Estimated by a model fitted to DFT

Within ML-predicted r2SCAN+rVV10, a Cr$_{2}$AlC (0001) (P6$_{3}$/mmc)/B$_{13}$C$_{2}$ (0001) (R$\bar{3}$m) junction is found to have a work of separation per unit area of 5.32 J/m².
Within ML-predicted r2SCAN+rVV10, a Zr$_{2}$InN (0001) (P6$_{3}$/mmc)/TaAs$_{2}$ (10$\bar{1}$) (C2/m) junction is found to have a work of separation per unit area of 3.36 J/m².
a Ti$_{3}$SiC$_{2}$ (0001) (P6$_{3}$/mmc)/HfIr$_{3}$ (111) (Pm$\bar{3}$m) junction was studied in ML-predicted r2SCAN+rVV10, where its work of separation per unit area equals 5.01 J/m².
a PaN (100) (Fm$\bar{3}$m)/Hf$_{3}$Te$_{2}$ (001) (I4/mmm) junction was studied in ML-predicted r2SCAN+rVV10, where its work of separation per unit area equals 1.25 J/m².
Within ML-predicted r2SCAN+rVV10, a Co (10$\bar{1}$0) (P6$_{3}$/mmc)/Al (111) (Fm$\bar{3}$m) junction is found to have a work of separation per unit area of 3.81 J/m².
Within ML-predicted r2SCAN+rVV10, a SrGa$_{4}$ (101) (I4/mmm)/NbAu$_{2}$ (10$\bar{1}$0) (P6/mmm) junction is found to have a work of separation per unit area of 3.06 J/m².
Within ML-predicted r2SCAN+rVV10, Fe (110) bonded to BeO (10$\bar{1}$0) (wurtzite structure) (remark: this method failed a lab check: a work of adhesion's change between two substrates) is found to have an interface separation energy of 1.46 J/m².
Within ML-predicted r2SCAN+rVV10, a Na$_{3}$OCl (110) (Pm$\bar{3}$m)/BaZnOS (110) (Cmcm) junction is found to have a work of separation per unit area of 1.18 J/m².
Within ML-predicted r2SCAN+rVV10, Im-3m Ta(110) on I41/amd Sn(110) is found to have a work of separation per unit area of 2.9 J/m².
a Mo$_{2}$N (101) (I4$_{1}$/amd)/AlP (111)B (F$\bar{4}$3m) junction was studied in ML-predicted r2SCAN+rVV10 (remark: this method failed a lab check: work of separation), where its work of separation per unit area equals 3.14 J/m².
a NbN (10$\bar{1}$0) (P$\bar{6}$m2)/SrS$_{2}$ (001) (I4/mcm) junction was studied in ML-predicted r2SCAN+rVV10 (remark: this method failed a lab check: work of separation), where its work of separation per unit area equals 0.47 J/m².
Within ML-predicted r2SCAN+rVV10, a BN (0001) (P6$_{3}$/mmc)/Bi$_{4}$Te$_{3}$ (10$\bar{1}$4) (R$\bar{3}$m) junction is found to have a work of separation per unit area of 0.22 J/m².
Within ML-predicted r2SCAN+rVV10, a HgCdTe$_{2}$ (100) (P$\bar{4}$m2) [zincblende (110)]/Ca$_{4}$As$_{2}$O (001) (I4/mmm) junction is found to have a work of separation per unit area of 0.69 J/m².
Within ML-predicted r2SCAN+rVV10, a V$_{2}$C (010) (Pbcn)/YB$_{2}$ (11$\bar{2}$0) (P6/mmm) junction is found to have a work of separation per unit area of 3.97 J/m².
a Co (110) (Fm$\bar{3}$m)/Ta$_{2}$C (0001) (P$\bar{3}$m1) junction was studied in ML-predicted r2SCAN+rVV10, where its work of separation per unit area equals 4.88 J/m².
a BaSnO$_{3}$ (110) (Pm$\bar{3}$m)/ScTaO$_{4}$ (110) (P2/c) junction was studied in ML-predicted r2SCAN+rVV10, where its work of separation per unit area equals 1.94 J/m².